Estimated by a model fitted to DFT

## HfO2 (Pca21), single Be atom replacing Hf and the W-on-Hf substitution on neighbouring sites
ML-estimated HSE06 results
energy lowering upon pairing, Be_Hf(-2) + W_Hf(-6) → Be_Hf–W_Hf(-8): -1.1 eV